Estimates from a network trained on simulations:

At the ML-RPBE level, a SiTa4S8(11-20) slab (No. 160) shows a DFT-RPBE adsorption energy E_ads of C of 3.01 eV.

At the ML-r2SCAN+rVV10 level, the V-ended V2AlC(0001)/Fe(110) interface (remark: this method failed a lab check) shows an ideal work of separation of 5.27 J/m^2.

At the ML-r2SCAN level, amorphous Ta43Al35Si22 oxide (remark: a learned potential made the glass) shows an estimated Eg including tail states of 3.75 eV.

According to ML-r2SCAN and r2SCAN+rVV10, CaZn3S4 (No. 111) has a clamped-ion dielectric permittivity ε(∞) of 4.96.

According to ML-r2SCAN, melt-quenched amorphous SiB0.276C0.039 (remark: a learned potential made the glass) has a volumetric mass density of 3.93 g/cm^3.

At the ML-r2SCAN level, the (-221) surface of PtGe11O24 (P1) shows a surface formation energy of 1.23 J/m^2.

At the ML-r2SCAN+rVV10 with HSE06 band edges level, the hexagonal Co(10-11)/cubic AlP(110) interface (remark: this method failed a lab check) shows an electron barrier height of 0.61 eV.

According to ML-r2SCAN, the iridium–manganese anti-site defect pair in Sc2MnIr3Ge4 (No. 115) (charge: 0) has a site-exchange energy for two neighboring atoms of -0.06 eV.